Estimates, from a fitted model

For each compound: ML-estimated lattice parameter c [Å]; ML-estimated linear thermal expansion coefficient [10⁻⁶/K]; ML-estimated hardness [GPa]; ML-estimated Debye temperature [K]
Mn₀.₃₈Pb₀.₃₉₅₆Si₀.₀₃₄₄Bi₂.₁₉Te₄ (R-3m, rhombohedral) 43.4 15.5 0.9 160
Rb0.1Zn0.9Ge0.93Ga1.07N3 (P63mc) 6.8 5.1 14 560
RbTa(PbO₃)₃ (P-6c2, hexagonal) 10.3 8.3 3.9 240
FeRe (P6₃/mmc, hexagonal) 4.87 7.5 8 430
Ti₀.₅₇B₂W₀.₄₃ (P6/mmm, hexagonal) 3.84 5.8 27 840
In₂Nb (I4₁/amd, tetragonal) 8.3 12.1 2.8 270
Bi₀.₉₂Sb₀.₀₈I₃ (R-3, rhombohedral) 24.5 28.1 0.68 110
CeSnPd₂ (P6₃/mmc, hexagonal) 8.5 14.6 3.5 200
Zn13Dy8Mg4Pt4S37 (I4/m) 7.4 11.3 3.8 300
Gd₃CoAlS₇ (P6₃, hexagonal) 5.7 10.8 4.2 290
Ir₀.₄₁Re₀.₅₉ (P6₃/mmc, hexagonal) 7.2 5.7 7.4 440
Cu₃Sb₀.₇Sn₀.₃S₄ (I-42m, tetragonal) 11.1 10.0 2.4 290
MgNiOs3O8 (P63mc) 8.8 6.7 12 420
Ba2Co12P7 (P-6) 4.02 11.9 9 420
Cr₂ScSi₂ (I4/mmm, tetragonal) 8.0 11.5 9 550
K₂La₂Ga₂O₇ (P321, trigonal) 11.2 13.2 5.5 360
Ge9I2O8F16 (R-3) 11.9 19.7 3.2 220
NdAl₀.₉₂Ge₁.₀₈ (I4₁/amd, tetragonal) 18.0 13.4 3.8 370
Mg(EuO₃)₂ (P4₂/mnm, tetragonal) 7.2 10.9 7.1 410
SrCa₂N₂ (P-3m1, trigonal) 7.1 14.0 3.8 380
HoOI (P4/nmm, tetragonal) 9.8 17.8 3.1 200
Ag₀.₉₇Sb₀.₀₃ (P6₃/mmc, hexagonal) 6.7 19.2 1.8 220
RbCoF₆ (R-3, rhombohedral) 9.0 27.4 1.7 210
B₂Te₃H₆S₁₂ (R3c, rhombohedral) 9.4 25.2 1.5 190